## Nb₃Ta deposited on a-ZrO₂
ML-r2SCAN results
remark: a learned potential made the glass; this method failed a lab check
effective workfunction Φ_eff: 3.92 eV

## Ru₆W₄O₂₇ (#12), neutral vacancy on the oxygen sublattice (VO), O-rich
ML-r2SCAN+U results
E_form: 1.50 eV

## Al6Ga2FeIr3Pt5 (Cmm2)
ML-r2SCAN results
Drude plasma energy ħΩ_p: 3.69 eV

## Ca5Ge12P8Ir18Rh12 (P4/mmm)
ML-r2SCAN, quasi-harmonic to first order results
direction-averaged linear expansion coefficient αL(300 K) computed with the r2SCAN functional: 8.4 ppm/°C

## interface of InGaP (In fraction 0.5) with Al₀.₈₇₅Ga₀.₁₂₅As₀.₁₈₇₅P₀.₈₁₂₅, pseudomorphic on GaP(001)
ML-HSE06 + spin-orbit coupling results
remark: this method failed a lab check
valence band step from Al₀.₈₇₅Ga₀.₁₂₅As₀.₁₈₇₅P₀.₈₁₂₅ to In₀.₅Ga₀.₅P: 0.54 eV

## Ba₄W₃TeO₁₆ (#14)
ML-PBE0 results
predicted VBM–CBM gap: 5.91 eV

## FePt5Ir2 (Cmmm), (221) surface
ML-RPBE results
E_ads of OH (RPBE): 0.35 eV

## HgTi₅Se₁₀ (#2)
ML-HSE06 results
predicted VBM–CBM gap: 0.00 eV